Estimated by a model fitted to DFT

Q: What does ML-estimated HSE06 give for Co at an interstitial site in the first coordination shell of Nb occupying one Hf site in monoclinic HfO2?
A: The binding energy for E_F pinned at the conduction band's bottom is 0.26 eV.

Q: What does ML-predicted HSE06 give for Br on N's site next to Ca on Ga's site in hexagonal GaN?
A: The binding energy, neutral complex from neutral partners is 3.37 eV.

Task: estimate the surrogate HSE06 result for a complex of a Hf_Al substitution and lithium at an aluminum site in θ-Al2O3.
Answer: binding energy (attraction positive) for Hf_Al(+1) + Li_Al(-2) → Hf_Al–Li_Al(-1) 1.3 eV

Task: estimate the surrogate HSE06 result for the first-neighbour pair formed by Zr substituting for Ge and one B atom in place of a host Ge atom in germanium.
Answer: binding energy of the neutral pair 0.27 eV

Task: estimate the surrogate HSE06 result for the nearest-neighbour pair of a single W atom replacing Zr and one Ga atom in place of a host Zr atom in baddeleyite (ZrO2).
Answer: binding energy of the pair in charge state +3 0.05 eV

Task: estimate the ML-HSE06 result for the 1NN complex of Ti at a site normally held by Al with one O atom in an interstitial position in wurtzite AlN (space group P63mc).
Answer: complex binding energy with E_F at mid-gap 1.41 eV

Task: estimate the estimated HSE06 result for one Ta atom in place of a host Si atom and the Sc-on-Si substitution side by side in 4H-SiC.
Answer: neutral-state association energy 2.53 eV

Task: estimate the surrogate HSE06 result for phosphorus in place of one zinc atom next to yttrium replacing an indium atom in InGaZnO4 (space group P2/m) (an ordered alloy).
Answer: equilibrium binding energy at the conduction band's bottom 0.2 eV

Q: What does estimated HSE06 give for P at a site normally held by Si in the first coordination shell of the P_O substitutional defect in α-quartz SiO2?
A: The energy gain upon P_O(-1) + P_Si(-1) → P_O–P_Si(-2) is 0.76 eV.